Surrogate-model predictions for materials that may not exist (not calculations):

GdCu3Pt4O16 in Pm, no. 6 by ML-r2SCAN+rVV10 => estimated energy gap 0.0 eV
Ce7Ni2O16 in I4/mmm, no. 139 by ML-HSE06 hybrid DFT => electronic part of the relative permittivity (ε_el) 5.7